Machine-learning estimates, not calculations

A pair made of Ge incorporated on the Ga sublattice and Mn incorporated on the Ga sublattice in hexagonal gallium nitride was studied in ML-HSE06, where its binding energy E$_b$ (energy cost of separating the pair) for (Ge$_\text{Ga}$–Mn$_\text{Ga}$)$^{+2}$ from Ge$_\text{Ga}^{+1}$ + Mn$_\text{Ga}^{+1}$ equals -0.35 eV. Within surrogate HSE06, a pair made of Lu incorporated on the Hf sublattice and P incorporated on the Hf sublattice in ferroelectric orthorhombic hafnium oxide (remark: shallow levels aren't counted) is found to have a donor ionization energy (+1/0) of 5.45 eV. A pair made of Sn incorporated on the Al sublattice and Zn incorporated on the Al sublattice in alpha-alumina was studied in ML-predicted HSE06, where its binding energy E$_b$ (energy cost of separating the pair) for neutral defects equals 5.56 eV. Within ML-predicted HSE06, a pair made of Si incorporated on the Zr sublattice and an interstitial N atom in HfZrO$_4$ (HZO) (Pc) (ordered mixed crystal) (remark: shallow levels aren't counted) is found to have a (+3/+2) triple donor level above the valence band of 1.75 eV. Interstitial Ta (Ta$_\text{i}$) diffusion in garnet YAG (q=0) was studied in ML-predicted r2SCAN, where its migration barrier equals 1.12 eV. As migration by the vacancy mechanism in Si2N2O (Cmc21) (orthorhombic, on N's site, paired with a vacancy of N, charge +3) was studied in ML-r2SCAN, where its migration barrier equals 3.61 eV. Within surrogate r2SCAN, interstitial Hf (Hf$_\text{i}$) diffusion in diamond-cubic carbon (q=+2) is found to have a migration barrier of 2.98 eV. A pair made of Ga incorporated on the Si sublattice and an interstitial N atom in 4H-silicon carbide was studied in ML-predicted HSE06 (remark: shallow levels aren't counted), where its (+2/+1) double donor level above the valence band equals 0.11 eV. Ca on Sc's site next to Si on O's site in cubic Sc2O3 (Ia-3) was studied in ML-HSE06 (remark: shallow levels aren't counted), where its (−2/−3) triple acceptor level above the valence band equals 4.23 eV. Within surrogate HSE06, a pair made of In incorporated on the Zr sublattice and an interstitial Cl atom in baddeleyite (zirconia) (remark: shallow levels aren't counted) is found to have a (+2/+1) double donor level above the valence band of 0.6 eV. Within ML-HSE06, a pair made of Zn incorporated on the Y sublattice and an O vacancy in C-type yttrium oxide is found to have a binding energy E$_b$ (energy cost of separating the pair) for (Zn$_\text{Y}$–V$_\text{O}$)$^{0}$ from Zn$_\text{Y}^{-1}$ + V$_\text{O}^{+1}$ of 1.02 eV. A pair made of Mg incorporated on the Si sublattice and Se incorporated on the O sublattice in α-quartz silica was studied in ML-predicted HSE06, where its binding energy E$_b$ (energy cost of separating the pair) for (Mg$_\text{Si}$–Se$_\text{O}$)$^{-2}$ from Mg$_\text{Si}^{-2}$ + Se$_\text{O}^{0}$ equals 0.56 eV. Within surrogate HSE06, a pair made of W incorporated on the Ca sublattice and an interstitial Cr atom in CaF$_2$ (calcium fluoride) (Fm$\bar{3}$m) (remark: shallow levels aren't counted) is found to have an acceptor ionization energy (0/−1) of 7.95 eV. Pd on Si's site next to a vacancy of Ge in zinc-blende SiGe (F-43m) (an ordered alloy) was studied in surrogate HSE06, where its binding energy E$_b$ (energy cost of separating the pair) for neutral defects equals 2.08 eV. Within surrogate HSE06, C on O's site next to Se on O's site in MgO (Fm-3m) is found to have a binding energy E$_b$ (energy cost of separating the pair) for (C$_\text{O}$–Se$_\text{O}$)$^{-1}$ from C$_\text{O}^{-1}$ + Se$_\text{O}^{0}$ of 0.49 eV. A pair made of N incorporated on the O sublattice and Y incorporated on the Zn sublattice in InGaZnO$_4$ (IGZO) (P2/m) (ordered mixed crystal) was studied in ML-predicted HSE06 (remark: shallow levels aren't counted), where its (+5/+1) transition level below the conduction band equals 2.37 eV.